Output of a DFT surrogate (not calculations).

[ML-r²SCAN+rVV10] W5O14Cl2 (space group P21), (001) surface: ionization energy = 8.30 eV
[ML-r²SCAN] Al6KO2N5 (001) surface (space group P-4m2): ionization energy = 1.21 eV
[ML-r²SCAN] indium scandium phosphide (In2ScP3) (space group I-4m2), (100) surface: ionization energy = 5.43 eV
[ML-r²SCAN] barium samarium oxide (BaSm2O4) (space group Pnma), (110) surface (remark: 4f levels left out): ionization energy = 4.15 eV
[ML-r²SCAN] BaMgCdSb2 (space group Pnma), (100) surface: ionization energy = 3.84 eV
[ML-r²SCAN] potassium cadmium tungsten oxide (K4CdW3O12) (space group P2_12_12_1), (001) surface: ionization energy = 6.01 eV
[ML-r²SCAN] LiZn3TaN4 (space group C2/m), (001) surface: ionization energy = 4.66 eV
[ML-r²SCAN+rVV10] V2U2CuRbO12 (100) surface (space group P2_1/c): ionization energy = 4.93 eV
[ML-r²SCAN] BaHfWO6 (space group Cmmm), (201) surface: ionization energy = 6.50 eV
[ML-r²SCAN] barium manganese nitride (Ba2MnN3) (space group Cmce), (112) surface: ionization energy = 1.88 eV
[ML-r²SCAN] C6H14N4O6Zn (space group P-1), (10-2) surface: ionization energy = 6.16 eV
[ML-r²SCAN] Ag2Tl2MnSb2S8 (100) surface (space group P2_1/m): ionization energy = 4.83 eV
[ML-r²SCAN+rVV10] Tl6MoO12 (space group R-3), (5-4-13) surface: ionization energy = 6.79 eV
[ML-r²SCAN+rVV10] CsBaTeF (102) surface (space group P4/nmm): ionization energy = 3.58 eV
[ML-r²SCAN+rVV10] samarium gold sulfide (SmAuS2) (space group P2_1/c), (102) surface (remark: 4f levels left out): ionization energy = 5.32 eV
[ML-r²SCAN] BaNa2F4 (space group Pnma), (001) surface: ionization energy = 6.84 eV
[ML-r²SCAN+rVV10] Sc2S3 (space group Pnma), (210) surface: ionization energy = 6.14 eV
[ML-r²SCAN] NpB2O6 (100) surface (space group C2): ionization energy = 7.59 eV
[ML-r²SCAN] MgAc2SeO6 (110) surface (space group Cmc2_1): ionization energy = 5.12 eV
[ML-r²SCAN+rVV10] zirconium titanium oxide (ZrTiO3) (space group P2_12_12_1), (100) surface: ionization energy = 3.47 eV
[ML-r²SCAN+rVV10] AlScSiO5 (001) surface (space group Pbca): ionization energy = 7.40 eV
[ML-PBEsol] barium mercury oxide (Ba5HgO6) (space group C2/m), (131) surface: ionization energy = 3.32 eV
[ML-r²SCAN] KGaS2 (space group C2/c), (010) surface: ionization energy = 5.01 eV
[ML-r²SCAN+D4] In4Sb2S9 (space group P21/m), (001) surface: ionization energy = 5.99 eV
[ML-r²SCAN+U+rVV10] Ba3NiO4 (space group R-3), (0001) surface: ionization energy = 3.40 eV
[ML-r²SCAN] ScGa2N3 (space group Imm2), (114) surface: ionization energy = 4.86 eV
[ML-r²SCAN] NaCs2P3O6Se3 (110) surface (space group P2_13): ionization energy = 5.58 eV
[ML-r²SCAN+rVV10] potassium tin arsenide (KSn3As3) (space group Pnma), (101) surface: ionization energy = 3.90 eV
[ML-r²SCAN+rVV10] calcium yttrium sulfide (CaY2S4) (space group Cmmm), (201) surface: ionization energy = 5.52 eV
[ML-r²SCAN] In20Ga3Zn18As19Se20 (010) surface (space group Cm): ionization energy = 4.98 eV
[ML-r²SCAN] CuGa2Se6P (201) surface (space group C2): ionization energy = 5.44 eV
[ML-r²SCAN+D4] IrBiOS2 (001) surface (space group P4/nmm): ionization energy = 4.38 eV